crystal; space group; case; method; ρc_v [MJ/(m³ K)]
orthorhombic ZnAlON; Pmc2₁; temperature: 300 K; ML-r2SCAN; 2.60